ML estimates:

crystal; symmetry; method; mean longitudinal polar phonon [meV]
TlCaP3O9; P-6c2; ML-DFT-r2SCAN; 39.1
tetragonal RhTaO₄; I4₁md; ML-DFT-r2SCAN; 58.2
orthorhombic P₂O₂(SeO₄); P2₁2₁2; ML-r2SCAN+rVV10 and r2SCAN; 71.4
Tl4In2S9; P-1; ML-DFT-r2SCAN; 19.9
rhombohedral GaRhO₃; R32; ML-DFT-r2SCAN; 62.3
orthorhombic AgScTiS₄; Imma; ML-DFT-r2SCAN; 34.9
monoclinic Ba₂SrCa₉Te₁₂; C2; ML-r2SCAN+rVV10 and r2SCAN; 24.0
Na4LiOsO6; C2/m; ML-r2SCAN+rVV10 and r2SCAN; 54.7